Compound	Space group	Method	Bulk modulus [GPa]
HfCuGe	Imm2, #44	ML-DFT (r2SCAN)	152
AlGaAsP	R3m, #160	ML-DFT (r2SCAN)	81
Sr$_{3}$LaMn$_{4}$O$_{10}$	Pm, #6	ML-r²SCAN+U	138
Ir4Zn2InSn	P4/mmm	ML-DFT (r2SCAN)	221
Na2AgInP2	Ibam	ML-r²SCAN+rVV10	46.6
Sr2ZnSi2O7	P-421m	ML-r²SCAN+rVV10	102
CaAlGaO$_{4}$	P2/c, #13	ML-DFT (r2SCAN)	135
ZrNb$_{6}$GeO$_{12}$	P$\bar{4}$2m, #111	ML-DFT (r2SCAN)	173